Estimates, from a fitted model

# ML-estimated bandgap [eV]; ML-estimated highest Γ-point phonon frequency [cm-1]; ML-estimated static permittivity
Cs2AgBiBr5.6Cl0.4: 2.24 194 12.9
Fe0.3Mg0.7LiP2S6: 2.28 623 8.4
Kr0.97B0.03: 10.50 206 2.27
Sr3YRhO6: 2.56 603 12.6
Eu3K4Sc3Sb5S17: 1.36 344 21.6
K9Al13S24: 4.14 519 7.8
K0.02Na0.98YO2: 6.30 492 12.4
Na0.25K0.75AsSe2: 1.93 280 12.8
Al0.9Mn0.1N: 5.06 826 9.8
K2Bi8S13: 1.07 296 56
Si3As: 0.93 509 13.4
SiRhSe: 1.07 448 24.7
Ba3F3BiSe3: 1.58 292 19.5
RbMgP3O8: 7.46 1239 6.0
SrH3C5O5: 3.82 3049 5.2
Sn2SbS1.2Se0.8I3: 1.56 266 36.4
FeAg2GeSe4: 1.26 271 11.6
Zn2GeS3.6O0.4: 3.15 550 8.4
CdAg2SiS4: 2.72 533 8.6
Bi0.1Er0.9LiSe2: 2.19 251 20.0
Na2In2SiS5.94O0.06: 3.31 563 8.4
C3Cs9BPF3: 2.18 1267 8.9
K0.75Rb0.25Ge2Se4: 2.04 310 11.2
Si6C: 0.91 694 12.1